At the ML-r2SCAN level, Mg2ZrIn4Sn in I4/mmm shows a colour CIELAB (L*) of 87.
At the ML-r2SCAN level, V6Ir8Pd6Rh5 in R3m shows a colour CIELAB (L*) of 87.
At the ML-r2SCAN level, GaPdPtAg in F-43m shows a colour CIELAB (L*) of 78.
At the ML-r2SCAN level, Sc2InSb in I-4m2 shows a colour CIELAB (L*) of 77.